Estimates, from a fitted model

# ML-estimated band gap [eV]; ML-estimated Debye temperature [K]; ML-estimated average atomic volume [Å³ per atom]; ML-estimated melting point [kelvins]; ML-estimated formation enthalpy [eV/atom]
BaC8O6F4 | 3.90, 220, 13.97, 509, -1.2
La3SnCl11 | 4.91, 210, 27.1, 890, -2.4
Sn0.5Pb4.5I6S2 | 1.95, 120, 35.3, 744, -0.57
SmInCu2Te5 | 0.54, 190, 27.4, 1134, -0.65
BaZnSn0.01Ge0.99S4 | 3.49, 250, 25.3, 1361, -1.3
HoSr2NbO6 (#14) | 3.89, 450, 14.01, 2682, -3.4
Gd(InO2)3 | 3.29, 400, 13.48, 2163, -2.4
Ga2Sr0.5Ba0.5O4 | 4.73, 380, 14.63, 1866, -2.6
Cs2Hf5Mg3O14 | 5.36, 410, 14.00, 2222, -3.4
SnTa2S1.8Se4.2 | 0.74, 200, 22.9, 1318, -0.78
Rh(SiP)3 | 1.68, 560, 16.44, 1534, -0.52
Zn0.75Mg0.25Se | 2.97, 270, 23.5, 1603, -1.0
CsBa1.7Sr0.3Br5 | 6.14, 150, 37.5, 1015, -2.5
Sm4S3O4 | 2.61, 320, 17.92, 1879, -3.2
Na2BiAgS3 (#14) | 1.46, 210, 23.0, 929, -0.72
ZrSb2Se7 | 1.04, 180, 26.6, 996, -0.59